At the ML-r²SCAN level, melt-quenched amorphous 68SiO2–32ZrO2 (mol%) (remark: a learned potential made the glass) shows an ε(0) of 7.09.
According to ML-r²SCAN, melt-quenched amorphous Si43In18Se28Te11 (remark: a learned potential made the glass) has an ε(0) of 17.0.
At the ML-r²SCAN level, melt-quenched amorphous 62TiO2–17Nb2O5–21.1ZrO2 (mol%) (remark: a learned potential made the glass) shows an ε(0) of 27.6.
At the ML-r²SCAN level, melt-quenched amorphous In0.71B0.29O0.297N0.802 (remark: a learned potential made the glass) shows an ε(0) of 17.8.
According to ML-r²SCAN, amorphous Si77Ca23 oxynitride with 22% N (remark: a learned potential made the glass) has an ε(0) of 7.18.
According to ML-r²SCAN, melt-quenched amorphous As24Si4Te59Ge13 (remark: a learned potential made the glass) has an ε(0) of 21.5.
At the ML-r²SCAN level, amorphous As11Ge46Se39S4 (remark: a learned potential made the glass) shows an ε(0) of 18.6.
According to ML-r²SCAN, melt-quenched amorphous 22In2O3–40.2ZnO–26.8SnO2–11HfO2 (mol%) (remark: a learned potential made the glass) has an ε(0) of 15.8.